Estimates for ideal, clean interfaces

Within surrogate r2SCAN+rVV10, monoclinic MoO2 (100)/α2-Ti3Al (0001) is found to have an ideal work of separation of 3.84 J/m².
I41/amd Sn(110) on Pm-3m Cu3Au(110) was studied in surrogate r2SCAN+rVV10, where its ideal work of separation equals 2.09 J/m².
Within surrogate r2SCAN+rVV10, I-42d CuAlS2(110) on F-43m AlSb(110) is found to have an ideal work of separation of 0.5 J/m².
Within surrogate r2SCAN+rVV10, zinc-blende BeTe (111)A/β-YSF (0001) is found to have an ideal work of separation of 1.63 J/m².
Within surrogate r2SCAN+rVV10, WC-type MoP (0001)/cubic BaF2 (111) (remark: this method failed a lab check: work of separation) is found to have an ideal work of separation of 0.82 J/m².
Within surrogate r2SCAN+rVV10, orthorhombic PtGeSe (010)/cubic SrO (100) is found to have an ideal work of separation of 0.46 J/m².
pyrochlore Bi2Ir2O7 (100)/cubic YZn (110) was studied in surrogate r2SCAN+rVV10, where its ideal work of separation equals 4.34 J/m².
Within surrogate r2SCAN+rVV10, Sb (0001) on top of C49-structured HfSi2 (111) (remark: this method has passed no lab check, and failed one on pairs that react) is found to have an ideal work of separation of 0.8 J/m².
Within surrogate r2SCAN+rVV10, rutile IrO2 (101)/cubic HfRu (110) is found to have an ideal work of separation of 4.6 J/m².
Within surrogate r2SCAN+rVV10, cubic TiC (100)/zircon-type HfSiO4 (110) (remark: this method failed a lab check: work of separation) is found to have an ideal work of separation of 0.89 J/m².
Within surrogate r2SCAN+rVV10, orthorhombic PdGe (011)/TaN (10-10) (P-6m2) is found to have an ideal work of separation of 1.22 J/m².
Within surrogate r2SCAN+rVV10, pyrite-type RuSe2 (100)/tetragonal Pb2ZrTiO6 (110) [perovskite (100)] is found to have an ideal work of separation of 0.79 J/m².
Within surrogate r2SCAN+rVV10, tetragonal BaMoO4 (001)/cubic RuS2 (100) is found to have an ideal work of separation of 1.16 J/m².
Within surrogate r2SCAN+rVV10, cubic LiZn (111)/cubic TaN (100) is found to have an ideal work of separation of 1.49 J/m².
cubic Ir (111)/rhombohedral Sr2NI (10-14) was studied in surrogate r2SCAN+rVV10 (remark: this method failed a lab check: work of separation), where its ideal work of separation equals 1.8 J/m².
Within surrogate r2SCAN+rVV10, cubic Fe4N (110)/orthorhombic Ru2Si (010) is found to have an ideal work of separation of 4.56 J/m².
Pm-3m ZrIr3(111) on P63/mmc BaNiO3(10-10) was studied in surrogate r2SCAN+rVV10 (remark: this method failed a lab check: work of separation), where its ideal work of separation equals 1.7 J/m².
Within surrogate r2SCAN+rVV10, hexagonal Zr5Si3 (10-10)/rutile RuO2 (100) is found to have an ideal work of separation of 5.97 J/m².
Within surrogate r2SCAN+rVV10, bcc V (110)/monoclinic Ta2O5 (100) (remark: this method failed a lab check: work of separation) is found to have an ideal work of separation of 2.75 J/m².
Within surrogate r2SCAN+rVV10, cubic RuSi (100)/cubic SiC2N4 (100) is found to have an ideal work of separation of 1.76 J/m².
cubic SrMg (100)/tetragonal V8N (100) was studied in surrogate r2SCAN+rVV10, where its ideal work of separation equals 2.49 J/m².
Within surrogate r2SCAN+rVV10, rhombohedral Ti8C5 (01-12)/cubic BaSnO3 (110) (remark: this method failed a lab check: work of separation) is found to have an ideal work of separation of 3.9 J/m².
L12 CuAu3 (100)/hexagonal Zn (10-10) was studied in surrogate r2SCAN+rVV10, where its ideal work of separation equals 2.44 J/m².
TiSi2 (001) (Fddd)/cubic CdTe (111)B was studied in surrogate r2SCAN+rVV10 (remark: this method failed a lab check: work of separation), where its ideal work of separation equals 1.24 J/m².
tetragonal NbTe4 (100)/orthorhombic Sr2PdO3 (001) was studied in surrogate r2SCAN+rVV10 (remark: this method failed a lab check: work of separation), where its ideal work of separation equals 0.51 J/m².
Within surrogate r2SCAN+rVV10, tetragonal Ti2N (210)/tetragonal CuGaTe2 (103) (remark: this method failed a lab check: work of separation) is found to have an ideal work of separation of 2.42 J/m².
tetragonal HfSiS (001)/orthorhombic YSi (111) was studied in surrogate r2SCAN+rVV10, where its ideal work of separation equals 0.9 J/m².
Within surrogate r2SCAN+rVV10, rock-salt HoS (100)/hexagonal Re (10-11) is found to have an ideal work of separation of 2.51 J/m².
Within surrogate r2SCAN+rVV10, AgMg (110) on top of δ-MoN-structured MoN (10−11) (remark: this method has passed no lab check, and failed one on pairs that react) is found to have an ideal work of separation of 2.43 J/m².
Within surrogate r2SCAN+rVV10, hexagonal MgB2 (10-11)/orthorhombic RuP2 (001) (remark: this method failed a lab check: work of separation) is found to have an ideal work of separation of 2.45 J/m².
Fd-3m LuRh2(110) on P213 CoSi(110) was studied in surrogate r2SCAN+rVV10, where its ideal work of separation equals 4.15 J/m².
cubic LaSn3 (100)/orthorhombic AuSn4 (010) was studied in surrogate r2SCAN+rVV10, where its ideal work of separation equals 1.47 J/m².